Estimates for ideal, clean interfaces

At the surrogate r²SCAN+rVV10 level, LaPd3(100) (Pm-3m) on CuS2(100) (Pa-3) shows a work of separation of 2.55 J/m².
According to surrogate r²SCAN+rVV10, TiS3(001) (P2_1/m) on CaWO4(112) (I4_1/a) has a work of separation of 0.27 J/m².
According to surrogate r²SCAN+rVV10, Fddd TiGe2(111) on Fm-3m Au(111) has a work of separation of 1.87 J/m².
At the surrogate r²SCAN+rVV10 level, Ru(0001) (P6_3/mmc) on Mg3Sb2(0001) (P-3m1) (remark: this method failed a lab check: work of separation) shows a work of separation of 2.02 J/m².
According to surrogate r²SCAN+rVV10, PrMg(100) (Pm-3m) on ZrTe(10-10) (P-6m2) has a work of separation of 1.73 J/m².
At the surrogate r²SCAN+rVV10 level, ZrSi(010) (Cmcm) on CdP2(100) (Pna2_1) (remark: this method failed a lab check: work of separation) shows a work of separation of 1.15 J/m².
At the surrogate r²SCAN+rVV10 level, TaIr3(111) (Pm-3m) on Tc(0001) (P6_3/mmc) shows a work of separation of 6.06 J/m².
According to surrogate r²SCAN+rVV10, MgTiO3(01-12) (R-3) on ZnSnF6(01-12) (R-3) has a work of separation of 1.21 J/m².
At the surrogate r²SCAN+rVV10 level, the scheelite-type CaWO4(001)–Tl(0001) interface (remark: this method failed a lab check: a work of adhesion's change between two substrates) shows a work of separation of 0.36 J/m².
At the surrogate r²SCAN+rVV10 level, the rutile-type RuO2(101)–Sr(111) interface (remark: this method has passed no lab check, and failed one on pairs that react) shows a work of separation of 2.8 J/m².
At the surrogate r²SCAN+rVV10 level, I4/mmm Y2BiO2(103) on P63/mmc Er(0001) shows a work of separation of 2.04 J/m².
At the surrogate r²SCAN+rVV10 level, WSi2(001) (I4/mmm) on KAlF4(001) (P4/mbm) (remark: this method failed a lab check: work of separation) shows a work of separation of 0.17 J/m².
According to surrogate r²SCAN+rVV10, P-3m1 Ti2O(0001) on P-3m1 Ba5Ta4O15(0001) (remark: this method failed a lab check: work of separation) has a work of separation of 1.9 J/m².
According to surrogate r²SCAN+rVV10, Co2AlSi2(0001) (P-3m1) on AgCuS(100) (Cmcm) (remark: this method failed a lab check: work of separation) has a work of separation of 1.62 J/m².
According to surrogate r²SCAN+rVV10, P63/mmc NiAs(10-10) on P63/mmc Ru(10-10) has a work of separation of 3.26 J/m².
At the surrogate r²SCAN+rVV10 level, YGa2(0001) (P6/mmm) on Na2S(111) (Fm-3m) (remark: this method failed a lab check: work of separation) shows a work of separation of 0.57 J/m².